Machine-learning estimates, not calculations

compound	functional	work of separation [J/m²]
C2/m CuAl(10-1) on Cmcm CrB(111)	ML-estimated r2SCAN+rVV10	3.02
B2 TbMg(110)/cubic CoSi(110) interface	ML-estimated r2SCAN+rVV10	2.88